## AgCaZnF6 (space group C2/c)
ML-r2SCAN results
gap slope with pressure: -18 meV/GPa